Estimates for ideal, clean interfaces

{"compound": "CuZn(110) on TaC(110)", "method": "ML-predicted r2SCAN+rVV10", "remark": "this method has passed no lab check, and failed one on pairs that react", "work of separation [J/m²]": 3.4}
{"compound": "trigonal TiSe2(0001)/chalcopyrite AgAlTe2(101)", "method": "ML-predicted r2SCAN+rVV10", "remark": "this method failed a lab check: work of separation", "work of separation [J/m²]": 0.2}
{"compound": "rhombohedral Pd20Te7(11-20)/kagome CoSn(20-21)", "method": "ML-predicted r2SCAN+rVV10", "work of separation [J/m²]": 2.4}
{"compound": "hexagonal CaAgAs(0001)/trigonal SrMg2N2(0001)", "method": "ML-predicted r2SCAN+rVV10", "work of separation [J/m²]": 0.8}
{"compound": "cubic ZrB12(110)/fcc Ag(110)", "method": "ML-predicted r2SCAN+rVV10", "work of separation [J/m²]": 2.4}
{"compound": "P63/mmc MoS2(0001) on P-3m1 Ge2As2Te5(0001)", "method": "ML-predicted r2SCAN+rVV10", "work of separation [J/m²]": 0.3}
{"compound": "tetragonal Sn(110)/cubic YN(100)", "method": "ML-predicted r2SCAN+rVV10", "remark": "this method failed a lab check: work of separation", "work of separation [J/m²]": 0.8}
{"compound": "fcc Pd(110)/tetragonal Ti2N(111)", "method": "ML-predicted r2SCAN+rVV10", "work of separation [J/m²]": 4.8}
{"compound": "TiSi2(010) (Cmcm)/cubic TiRu(100)", "method": "ML-predicted r2SCAN+rVV10", "work of separation [J/m²]": 4.8}
{"compound": "hexagonal La(0001)/α-Pt2Si(112)", "method": "ML-predicted r2SCAN+rVV10", "work of separation [J/m²]": 3.8}
{"compound": "Fm-3m YH2(111) on Fm-3m Cs2PbCl6(111)", "method": "ML-predicted r2SCAN+rVV10", "remark": "this method failed a lab check: work of separation", "work of separation [J/m²]": 2.3}
{"compound": "cubic TaIr3(111)/tetragonal TiAl(101)", "method": "ML-predicted r2SCAN+rVV10", "work of separation [J/m²]": 5.5}
{"compound": "Al(001) on Ta2Si(112)", "method": "ML-predicted r2SCAN+rVV10", "remark": "this method has passed no lab check, and failed one on pairs that react", "work of separation [J/m²]": 3.2}
{"compound": "fcc Pt(100)/hexagonal Co(0001)", "method": "ML-predicted r2SCAN+rVV10", "work of separation [J/m²]": 4.7}
{"compound": "Immm Sr2PdO3(001) on Cmcm MgTi2O5(001)", "method": "ML-predicted r2SCAN+rVV10", "work of separation [J/m²]": 1.1}
{"compound": "cubic HfRu(100)/hexagonal YCu5(0001)", "method": "ML-predicted r2SCAN+rVV10", "work of separation [J/m²]": 3.9}
{"compound": "hexagonal ScB2(10-11)/cubic BaSnO3(100)", "method": "ML-predicted r2SCAN+rVV10", "remark": "this method failed a lab check: work of separation", "work of separation [J/m²]": 2.6}
{"compound": "monoclinic TaAs2(20-1)/CsCl-type NdCd(100)", "method": "ML-predicted r2SCAN+rVV10", "work of separation [J/m²]": 2.8}
{"compound": "I4/mmm VNi3(001) on Fm-3m Al(100)", "method": "ML-predicted r2SCAN+rVV10", "work of separation [J/m²]": 4.5}
{"compound": "I41/amd Mo2N(100) on Pmmm KAuO2(011)", "method": "ML-predicted r2SCAN+rVV10", "remark": "this method failed a lab check: work of separation", "work of separation [J/m²]": 2.1}
{"compound": "Pm-3m PbTiO3(110) on R3m RbIO3(11-20)", "method": "ML-predicted r2SCAN+rVV10", "work of separation [J/m²]": 0.9}
{"compound": "hexagonal WN(10-12)/half-Heusler TmNiSb(100)", "method": "ML-predicted r2SCAN+rVV10", "remark": "this method failed a lab check: work of separation", "work of separation [J/m²]": 3.2}
{"compound": "cubic YB12(110)/fcc Al(111)", "method": "ML-predicted r2SCAN+rVV10", "work of separation [J/m²]": 2.6}
{"compound": "rhombohedral LaCuO3(01-12)/rhombohedral CdCN2(11-20)", "method": "ML-predicted r2SCAN+rVV10", "remark": "this method failed a lab check: work of separation", "work of separation [J/m²]": 1.2}